Machine-learning estimates, not calculations

{"formula": "hexagonal MoC(11-20)/rhombohedral LaCuO3(10-14) junction", "xc": "ML-predicted r²SCAN+rVV10", "W_sep [J m-2]": 3.8}
{"formula": "Pm-3n Mo3Ge(100) on Pm-3m SrTl(111)", "xc": "ML-predicted r²SCAN+rVV10", "W_sep [J m-2]": 2.1}
{"formula": "bcc Cr(100)/hexagonal Sr(0001) junction", "xc": "ML-predicted r²SCAN+rVV10", "W_sep [J m-2]": 1.4}
{"formula": "orthorhombic W2C(010)/hexagonal NbB2(0001) junction", "xc": "ML-predicted r²SCAN+rVV10", "W_sep [J m-2]": 5.5}
{"formula": "zinc-blende AlSb(110)/tetragonal MgSiAs2(100) junction", "xc": "ML-predicted r²SCAN+rVV10", "W_sep [J m-2]": 1.1}
{"formula": "Fm-3m LaH2(111) on Pnma Fe3C(010)", "xc": "ML-predicted r²SCAN+rVV10", "W_sep [J m-2]": 1.9}
{"formula": "rhombohedral Sb(01-15)/L10 NbIr(110) junction", "xc": "ML-predicted r²SCAN+rVV10", "W_sep [J m-2]": 2.5}
{"formula": "trigonal Ti3O(0001)/hexagonal AuSn(0001) junction", "xc": "ML-predicted r²SCAN+rVV10", "W_sep [J m-2]": 3.6}
{"formula": "I4/mmm In(110) on Cmcm NiB(111)", "xc": "ML-predicted r²SCAN+rVV10", "W_sep [J m-2]": 1.6}
{"formula": "orthorhombic Ni3B(001)/orthorhombic Mo2C(010) junction", "xc": "ML-predicted r²SCAN+rVV10", "W_sep [J m-2]": 5}
{"formula": "Fm-3m ZrO2(111) on Cmcm TlI(010)", "xc": "ML-predicted r²SCAN+rVV10", "W_sep [J m-2]": 0.3}
{"formula": "P4/mcc TaTe4(100) on Pm-3m TiTc(100)", "xc": "ML-predicted r²SCAN+rVV10", "W_sep [J m-2]": 2.6}
{"formula": "cubic ScAs(100)/monoclinic Co2Al9(001) junction", "xc": "ML-predicted r²SCAN+rVV10", "W_sep [J m-2]": 1.8}
{"formula": "Im-3m Ta(100) on I41/a HfGeO4(103)", "xc": "ML-predicted r²SCAN+rVV10", "remark": "this method failed a lab check: work of separation", "W_sep [J m-2]": 3.6}
{"formula": "C49 ZrSi2(021)/orthorhombic IrGe(101) junction", "xc": "ML-predicted r²SCAN+rVV10", "W_sep [J m-2]": 3.3}
{"formula": "tetragonal HfSiS(001)/cubic LaRu2(100) junction", "xc": "ML-predicted r²SCAN+rVV10", "W_sep [J m-2]": 1.7}